{"compound": "Ge₇H₈Cl₂Cu", "space_group": "Pnma", "method": "ML-r2SCAN+rVV10", "E_f [eV atom⁻¹]": -0.1}
{"compound": "Ca₂SnO₄(010)/ZnIn₂Se₄(100) stack", "method": "ML-r2SCAN+rVV10 with HSE06 band edges", "valence band offset (film relative to the substrate) [eV]": -1.5}
{"compound": "crystalline Zr₃W/a-Al₂O₃ interface", "method": "ML-r2SCAN meta-GGA", "remark": "a learned potential made the glass; this method failed a lab check", "metal gate effective work function [eV]": 3.6}
{"compound": "InNa₃As₂", "space_group": "P2₁/c", "system": "missing In atom", "method": "ML-HSE06 hybrid DFT", "remark": "further charges may be stable", "(0/1−) CTL above the VBM [eV]": 0.6}
{"compound": "Pb2ZrSnO6", "space_group": "R3", "method": "ML-r2SCAN meta-GGA", "electron band mass [m_0]": 0.5}
{"compound": "In₀.₄₃₇₅Ga₀.₅₆₂₅As₀.₂₅P₀.₇₅/In₀.₁₈₇₅Al₀.₆₂₅Ga₀.₁₈₇₅P heterostructure grown on GaAs(001)", "method": "ML-HSE06+SOC", "remark": "this method failed a lab check", "valence band offset (first layer relative to the second layer) [eV]": 0.4}
{"compound": "NbP(001)/Ca₃Ti₂O₇(100)", "method": "ML-r2SCAN+rVV10", "remark": "this method failed a lab check", "work of separation W_sep [J m⁻²]": 1.8}
{"compound": "VCsP₂S₇", "space_group": "C2", "system": "at a temperature of 300 K", "method": "ML-r2SCAN meta-GGA", "isotopically pure κph [W m-1 K-1]": 0.6}
{"compound": "TiB on InAlP₂(001)", "method": "ML-r2SCAN with HSE06 band edges", "remark": "this method failed a lab check", "ΦBn [eV]": 1.0}
{"compound": "AlSr₃N₃", "space_group": "P2₁/c", "method": "ML-r2SCAN meta-GGA", "remark": "without LO-TO splitting", "highest Γ-point phonon frequency [cm⁻¹]": 660}
{"compound": "CaTa2N4", "space_group": "Cmcm", "method": "ML-HSE06 hybrid DFT", "remark": "without LO-TO splitting", "highest Γ-point phonon frequency [cm⁻¹]": 908}
{"compound": "Zn₃CdSe₄", "space_group": "P4̄3m", "system": "interstitial H atom", "method": "an ML model of the study of a defect (r2SCAN, against HSE06's band edges)", "remark": "further charges may be stable", "ΔEf of the defect at midgap under optimal growth conditions for its formation [eV]": 1.8}
{"compound": "Au₂Ra₃N₄", "space_group": "C2/c", "system": "missing Au atom, defect formation energy minimized over growth conditions", "method": "ML-r2SCAN with HSE06 band edges", "remark": "further charges may be stable", "E_form (EF at midgap) [eV]": 1.1}
{"compound": "amorphous As89Y11 oxide", "method": "an ML model of a learned potential", "ρ [g/cc]": 3.7}
{"compound": "Mo₃Bi₃Ti₂₆Cs₃Se₃₁ (1 1 0) surface", "space_group": "P4̄3m", "method": "ML-BEEF-vdW, on RPBE's structures", "BEEF-vdW hydrogen adsorption energy E_ads [eV]": -0.6}
{"compound": "melt-quenched amorphous silicon tin indium oxide (Si₀.₄₄Sn₀.₄₂In₀.₁₄O₁.₉₃)", "method": "ML-r2SCAN+rVV10", "remark": "a learned potential made the glass", "ρ [g/cc]": 4.6}
{"compound": "P₂Te₂Se", "space_group": "R3̄m", "method": "ML-r2SCAN and r2SCAN+rVV10", "static relative permittivity": 196}
{"compound": "Pb₅Ni₆Sc₃", "space_group": "Immm", "method": "ML-r2SCAN meta-GGA", "shear modulus μ [GPa]": 30}
{"compound": "Nb₂Sr₅O₁₀ (0 4 1) surface", "space_group": "Cmc2₁", "system": "from the bulk band edges", "method": "ML-HSE06 hybrid DFT", "ionisation energy [eV]": 5.2}
{"compound": "Al₄HgMgS₈", "space_group": "I222", "method": "ML-r2SCAN+rVV10", "bulk modulus B0 [GPa]": 52}
{"compound": "Ni₂CoTa (0 0 1) surface", "space_group": "I4/mmm", "method": "ML-r2SCAN meta-GGA", "E_vac − EF [eV]": 4.6}
{"compound": "a-Nb₀.₆Zr₀.₄O₂.₃ in contact with Si", "method": "ML-r2SCAN with hybrid band edges", "remark": "a learned potential made the glass; this method failed a lab check", "electron barrier height [eV]": 0.4}
{"compound": "melt-quenched amorphous indium zinc tungsten oxide (In₀.₇₃Zn₀.₁₈W₀.₀₉O₁.₅₄₅)", "method": "ML-r2SCAN+rVV10", "remark": "a learned potential made the glass", "E-modulus [GPa]": 100}
{"compound": "Cu₃RbH₃F₁₀", "space_group": "R3̄c", "method": "ML-r2SCAN meta-GGA", "bulk modulus B0 [GPa]": 51}
{"compound": "melt-quenched amorphous Ti-Ga-O (cation ratio Ti:Ga = 85:15)", "method": "ML-r2SCAN meta-GGA", "remark": "a learned potential made the glass", "static dielectric constant": 28}
{"compound": "normandite (TiMnCaNaSi₂O₈F)", "method": "ML-r2SCAN+U+rVV10 and HSE06", "optical dielectric constant": 3.2}
{"compound": "SnIn₃Ag (0 0 1) surface", "space_group": "Fmmm", "method": "ML-r2SCAN meta-GGA", "γ_surf [J m⁻²]": 0.4}
{"compound": "In0.5Al0.5As/In0.5625Al0.4375As on GaSb(001)", "method": "ML-HSE06+SOC", "remark": "this method failed a lab check", "valence band offset (first layer relative to the second layer) [eV]": 0.0}
{"compound": "amorphous Nb92Pt8 oxide", "method": "ML-r2SCAN meta-GGA", "remark": "a learned potential made the glass", "static dielectric constant": 24}
{"compound": "NpSbBr₆ (1 0 0) surface", "space_group": "C2", "system": "from the bulk band edges", "method": "ML-HSE06 hybrid DFT", "ionisation energy [eV]": 7.0}
{"compound": "Pd₂Lu₂O₇", "space_group": "Fd3̄m", "method": "ML-r2SCAN meta-GGA", "electron band mass [m_0]": 1.1}
{"compound": "bilayer of MnPS₃", "method": "ML-r2SCAN+rVV10", "remark": "this method failed a lab check", "ideal work of separation [J m⁻²]": 0.25}